Calculated results with some random noise added

baddeleyite-type HfO₂, complex formed by a La-for-Hf substitution and a H interstitial defect
functional: approximate DFT-HSE06
trap level Et − Ev (0/2-): 4.25 eV

theta-Al₂O₃, complex formed by a F-for-O substitution and a Hf-for-Al substitution
functional: approximate DFT-HSE06
trap level Et − Ev (1-/2-): 6.37 eV

4H-SiC (space group P63mc), As on Si's site next to F on C's site
functional: approximate DFT-HSE06
trap level Et − Ev (1+/0): 2.56 eV